Machine-learning estimates, not calculations

Calculations on the Al_Hf–Fe_i pair in monoclinic hafnium oxide (space group P21/c) with estimated HSE06 yield a pairing energy (positive if bound) for (Al_Hf–Fe_i) (q = +2) formed from Al_Hf (q = -1) + Fe_i (q = +3) of 1.91 eV.